{"compound": "Ba2Ta2O7", "space_group": "#74", "method": "ML-r2SCAN", "bulk modulus B [GPa]": 148}
{"compound": "Ca2Pd2Ga", "space_group": "C2/c", "system": "neutral Ca vacancy, Ca-rich", "method": "ML-r2SCAN", "formation energy E_f [eV]": 2.36}
{"compound": "BaPr2CdO5", "space_group": "P4mm", "method": "ML-GW (G₀W₀@r²SCAN)", "remark": "4f levels left out", "predicted band gap [eV]": 3.69}
{"compound": "MgAl2C2", "space_group": "P-3m1", "system": "N on C's site", "method": "an ML model of the study of a defect (r²SCAN, against HSE06's band edges)", "remark": "further charges may be stable", "E_form (mid-gap Fermi level, growth conditions favoring the defect) [eV]": 0.73}